Surrogate-model predictions

surrogate r2SCAN+rVV10 gives the TbZn(110) (Pm-3m)/AuZn(111) (Pm-3m) interface a separation work of 2.71 J/m².

surrogate r2SCAN+rVV10 gives Pnma FeB(110) on I4/mmm In(110) a separation work of 1.61 J/m².

surrogate r2SCAN+rVV10 gives the Cu2SiSe3(010) (Cc)/CdTe(100) (F-43m) interface a separation work of 0.27 J/m².

surrogate r2SCAN+rVV10 predicts that CoAl(110) on MoN(0001) (δ-MoN structure) (remark: this method has passed no lab check, and failed one on pairs that react) has an ideal work of separation (W_sep) of 3.46 J/m².

surrogate r2SCAN+rVV10 predicts that the Mo5Si3(110) (I4/mcm)/Co(111) (Fm-3m) interface has a separation work of 4.13 J/m².

surrogate r2SCAN+rVV10 gives Cmc21 ZrGeTe4(010) on Fm-3m Mg2Ge(111) a separation work of 0.38 J/m².

surrogate r2SCAN+rVV10 predicts that F-43m AlSb(110) on R-3 Ba2BiSbO6(10-14) has a separation work of 1.14 J/m².

surrogate r2SCAN+rVV10 predicts that the Ta4AlC3(0001) (P6_3/mmc)/BaS3(101) (P-42_1m) interface (remark: this method failed a lab check: work of separation) has a separation work of 2.3 J/m².

surrogate r2SCAN+rVV10 gives P63/mmc Pt2B(0001) on P4/mmm PdHg(101) a separation work of 3.06 J/m².

surrogate r2SCAN+rVV10 predicts that P63/mmc Ta2GaC(0001) on Pm-3m MgPd(110) has a separation work of 3.5 J/m².

surrogate r2SCAN+rVV10 gives the PtSi(100) (Pnma)/LaNbO4(010) (C2/c) interface (remark: this method failed a lab check: work of separation) a separation work of 1.06 J/m².

surrogate r2SCAN+rVV10 gives the MoB(001) (I4_1/amd)/Pd(100) (Fm-3m) interface a separation work of 4.28 J/m².

surrogate r2SCAN+rVV10 gives the Ti2O(0001) (P-3m1)/CoGa(111) (Pm-3m) interface a separation work of 5.32 J/m².

surrogate r2SCAN+rVV10 predicts that the Ta(110) (Im-3m)/Zr5Te4(110) (I4/m) interface has a separation work of 2.11 J/m².

surrogate r2SCAN+rVV10 gives the TiSi2(010) (Cmcm)/Gd3NbO7(010) (Cmcm) interface (remark: this method failed a lab check: work of separation) a separation work of 0.92 J/m².

surrogate r2SCAN+rVV10 gives the Pb(111) (Fm-3m)/Na4OI2(001) (I4/mmm) interface (remark: this method failed a lab check: work of separation) a separation work of 0.26 J/m².